Calculated results with some random noise added

Formula, Case, Theory, +2/0 charge-state transition energy above the VBM [eV]
monoclinic HfO2, S substituting for O paired with Sr on the Hf site, approximate HSE06, 1.71